Machine-learning estimates, not calculations

Cmcm ZrSi(001) on Im-3m Ta(110); ML-estimated r2SCAN+rVV10; work of separation (WoS) 3.69 J/m2
InSe(0001) (P6_3/mmc)/orthorhombic Cs2P3(001) junction; ML-estimated r2SCAN+rVV10; work of separation (WoS) 0.22 J/m2
orthorhombic NiB(010)/tetragonal BaS3(100) junction; ML-estimated r2SCAN+rVV10 (remark: this method failed a lab check: work of separation); work of separation (WoS) 1.01 J/m2
hexagonal Mg(10-10)/rhombohedral TlBiS2(0001) junction; ML-estimated r2SCAN+rVV10 (remark: this method failed a lab check: work of separation); work of separation (WoS) 0.33 J/m2
hexagonal Co(10-10)/cubic Na2O(111) junction; ML-estimated r2SCAN+rVV10 (remark: this method failed a lab check: work of separation); work of separation (WoS) 0.61 J/m2
orthorhombic LaGaO3(001)/hexagonal GaN(11-20) junction; ML-estimated r2SCAN+rVV10; work of separation (WoS) 1.61 J/m2
orthorhombic Bi2Al4O9(010)/orthorhombic CaNb2O6(100) junction; ML-estimated r2SCAN+rVV10; work of separation (WoS) 0.83 J/m2
hexagonal Ho(10-10)/hexagonal CaAgP(10-10) junction; ML-estimated r2SCAN+rVV10 (remark: this method failed a lab check: work of separation); work of separation (WoS) 2.64 J/m2